| Compound | Symmetry | Case | Method | Remark | Result |
|---|---|---|---|---|---|
| PbTb2Te4 | P2/m | neutral Te vacancy, Te-rich | ML-r2SCAN+rVV10 | - | formation energy E_f 3.33 eV |
| Cs2RbPO4 | No. 44 | - | ML-r2SCAN | - | conduction-band effective mass 0.46 m₀ |
| NiPdF6 | R-3 | (10-11) surface | ML-r2SCAN+U | - | surface energy γ 0.80 J/m² |
| V(110)/N-terminated Ta2N(0001) stack | - | - | ML-r2SCAN+rVV10 | this method failed a lab check | interface separation energy 5.45 J/m² |
| a-SiO2/a-HfO2 heterostructure with a ternary oxide interlayer of 75 cation% Ta and 25 cation% V | - | - | ML-r2SCAN | a learned potential made the glass; this method failed a lab check; the HfO2 is largely crystalline | ΔVt -0.285 V |
| Al0.75In0.25P/In0.4375Ga0.5625As0.4375P0.5625 heterojunction, coherently strained to (001)-oriented GaAs0.9375Sb0.0625 | - | - | ML-HSE06 with spin–orbit coupling | this method failed a lab check | CBM of In0.4375Ga0.5625As0.4375P0.5625 relative to In0.25Al0.75P 0.01 eV |
| Ir(001)/NaTaO3(120) stack | - | - | ML-r2SCAN+rVV10 with HSE06 band edges | - | Schottky barrier to the conduction band 0.86 eV |
| non-crystalline Si–Te–O–N (20.5 at.% Si, 16.1 at.% Te, 43.7 at.% O and 19.7 at.% N) | - | - | ML-r2SCAN+rVV10 | a learned potential made the glass | density 4.05 g/cm3 |